Estimates for ideal, clean interfaces

| Compound | Theory | Remark | Work of separation [J/m²] |
|---|---|---|---|
| P-6m2 WN(10-10) on P6422 TaSi2(0001) | ML-predicted r²SCAN+rVV10 | - | 2.41 |
| R-3m RbNdSe2(10-14) on Pnnm FeAs2(010) | ML-predicted r²SCAN+rVV10 | - | 0.4 |
| C2/m CuAl(11-2) on R-3m B6As(10-11) | ML-predicted r²SCAN+rVV10 | this method failed a lab check: work of separation | 2.25 |
| BaSnF₆(10-10) (R-3) on CdSe(11-20) (P6₃mc) | ML-predicted r²SCAN+rVV10 | - | 0.36 |
| Ti(0001) [P6$_{3}$/mmc]/CuInS$_{2}$(103) [I-42d] stack | ML-predicted r²SCAN+rVV10 | this method failed a lab check: work of separation | 3.57 |
| Cmcm NbB(010) on Pnma IrGe(001) | ML-predicted r²SCAN+rVV10 | - | 3.98 |
| Ta(110) [Im-3m]/SbI$_{3}$(01-12) [R-3] stack | ML-predicted r²SCAN+rVV10 | this method failed a lab check: work of separation | 2.4 |
| FeRh(111) [Pm-3m]/Ba$_{2}$PbO$_{4}$(110) [I4/mmm] stack | ML-predicted r²SCAN+rVV10 | this method failed a lab check: work of separation | 3.16 |
| CdAs$_{2}$(100) [I4$_{1}$22]/PbF$_{2}$(111) [Fm-3m] stack | ML-predicted r²SCAN+rVV10 | - | 0.41 |
| Mo$_{5}$Ge$_{3}$(101) [I4/mcm]/Pt$_{3}$Si(110) [C2/m] stack | ML-predicted r²SCAN+rVV10 | - | 3.52 |
| Pd$_{2}$Ge(10-10) [P-62m]/AgTaF$_{6}$(001) [P4$_{2}$/mcm] stack | ML-predicted r²SCAN+rVV10 | this method failed a lab check: work of separation | 0.95 |
| Pm-3m TbMg(100) on Pnma YScO3(001) | ML-predicted r²SCAN+rVV10 | this method failed a lab check: work of separation | 1.86 |